Machine-learning estimates for materials that may not exist.

RuOF2 (P6/mmm) | ML-r²SCAN | predicted band-gap energy: 0.59 eV